Surrogate-model predictions

## Mo2GaC(0001)/FePt(001) junction
ML-r2SCAN+rVV10 results
work of separation: 5.54 J/m²